Estimated by a model fitted to DFT

{"compound": "C", "space_group": "Fd-3m", "system": "H_C–Ca_C center", "method": "ML-predicted HSE06", "binding energy (positive if they attract) (Ca_C(-2) + H_C(-1) → Ca_C–H_C(-3)) [eV]": 2.78}